A machine-learned model estimated all of the following values to approximate the stated functional; they are not calculations or measurements. Some random noise has been added.

In estimated hybrid DFT (HSE06), the binding energy of the complex (neutral pair from neutral constituents, energy cost of separating the pair) associated with the In–H complex (In_Y–H_O) in cubic Y₂O₃ (Ia3̄, no. 206) is 0.2 eV.
Note on vanadium at an interstitial site neighboring Y on the Ga site in monoclinic Ga2O3: pair binding energy (neutral defects, positive means attraction) with estimated hybrid DFT (HSE06) is about 0.8 eV.
For a pair made of Mg substituting for Hf and Na substituting for Hf in hafnia (Pca2_1), we find the estimated hybrid DFT (HSE06) binding energy (neutral defects, energy cost of separating the pair) to be about 0.5 eV.
For the pair binding energy (neutral charge states, negative if unbound) for the nearest-neighbour configuration of the Ni adatom and W occupying one Mo site in MoSe2 monolayer, the estimated hybrid DFT (HSE06) value is 1.29 eV.
Method: estimated hybrid DFT (HSE06); property: binding energy E_b (neutral pair from neutral constituents, positive means attraction); structure: the (Y_La–N_i) defect complex in A-lanthanum(III) oxide; value: about 0.9 eV.
For the binding energy of the complex (neutral pair from neutral constituents, energy released on pairing) for a nearest-neighbor $\mathrm{H_{O}}$–$\mathrm{Al_{i}}$ pair in cuprite copper(I) oxide, the estimated hybrid DFT (HSE06) value is 1.60 eV.
At the estimated hybrid DFT (HSE06) level, the pair binding energy (energy of the isolated neutral defects minus that of the neutral pair) for the 1NN complex of a single Sb atom replacing Mo with Ni on the Te sublattice in MoTe2 monolayer is about 2.32 eV.
The estimated hybrid DFT (HSE06) prediction for the pairing energy for neutral defects (energy released on pairing) of Si(Se)-Br(Se) in 2H-tungsten diselenide is about 1.0 eV.
Property: binding energy for neutral defects (positive = bound); system: Cu_i–Mn_i in zincblende ZnSe (#216); estimated hybrid DFT (HSE06) value: 0.4 eV.
Result for an aluminum atom occupying a tungsten lattice site neighboring copper in an interstitial position in 2H-WSe2, estimated hybrid DFT (HSE06) level, binding energy of the complex (> 0 is attractive) for neutral pair from neutral constituents: 1.09 eV.
Estimated hybrid DFT (HSE06) predicts the Eb for neutral defects (energy cost of separating the pair) for the H_S-Oᵢ associate in zinc blende ZnS to be 3.6 eV.
